Machine-learning estimates, not calculations

tungstenite (tungsten(IV) sulfide) (P63/mmc, no. 194), F in an interstitial position adjacent to C replacing S by ML-predicted DFT-HSE06 -> pair binding energy (positive if bound) for neutral pair from neutral constituents 0.55 eV
4H-SiC (P63mc), Sr on Si's site next to interstitial H by estimated DFT-HSE06 -> pair binding energy (positive if bound) for Sr_{Si}′ + H_{i}• → (Sr_{Si}–H_{i})× 2.17 eV